Machine-learning estimates, not calculations

According to ML-HSE, a nearest-neighbor Mn_i–Hf_Al pair in alpha-Al2O3 [R-3c, No. 167] has a binding energy of the complex (Hf_Al[+] + Mn_i[+] ⇌ (Hf_Al–Mn_i)[2+], positive if bound) of 0.01 eV.

At the ML-HSE level, a nearest-neighbor Fe_i–O_C pair in 3C-SiC (remark: shallow levels aren't counted) shows a transition level ε(2+/+) measured down from the CBM of 0.81 eV.

At the ML-predicted HSE level, a nearest-neighbor Fe_i–Ti_Hf pair in polar orthorhombic HfO2 [Pca2_1, No. 29] (remark: shallow levels aren't counted) shows a transition level ε(2+/+) measured down from the CBM of 3.27 eV.

At the ML-estimated HSE level, Cl on O's site next to interstitial Cr in monoclinic ZrO2 [P21/c] shows a binding energy of the complex (Cl_O[3+] + Cr_i[3+] ⇌ (Cl_O–Cr_i)[6+], positive if bound) of -1.31 eV.

According to ML-r²SCAN, chromium interstitial migration in rutile GeO2 [P4_2/mnm, No. 136] (q = +1) has a migration barrier of 0.57 eV.

At the surrogate HSE level, a nearest-neighbor W_Ga–S_O pair in β-Ga2O3 (remark: shallow levels aren't counted) shows a transition level ε(5+/3+) measured from the VBM of 0.83 eV.

According to ML-estimated HSE, Be on Si's site next to interstitial K in alpha-quartz SiO2 [P3221] (remark: shallow levels aren't counted) has an acceptor ionization energy (0/-) of 2.08 eV.